Task: estimate the ML-r2SCAN+rVV10 with HSE06 band edges result for the Sb$_2$O$_3$ (100)–CuPd (110) interface.
Answer: Schottky barrier height for electrons 1.40 eV

Task: estimate the ML-r2SCAN+rVV10 with HSE06 band edges result for the Si$_2$N$_2$O (010)–NiAl (110) interface.
Answer: Schottky barrier height for electrons 4.09 eV

Q: What does ML-r2SCAN+rVV10 with HSE06 band edges give for the SrSnO$_3$ (001)–Ru (0001) interface?
A: The Schottky barrier height for electrons is 0.33 eV.

Q: What does ML-r2SCAN+rVV10 with HSE06 band edges give for the LaOBr (001)–Re (0001) interface?
A: The Schottky barrier height for electrons is 1.42 eV.